Crystal & System & Theory & E_sol relative to the pure solute element [eV] \\
\hline
Cu & dilute solid solution of manganese & ML-DFT-r2SCAN & 0.16 \\